Machine-learning estimates, not calculations

film of fcc Pd(110) on hexagonal Nb3Se4(11-20) | estimated r²SCAN+rVV10 | work of interfacial separation: 1.8 J/m²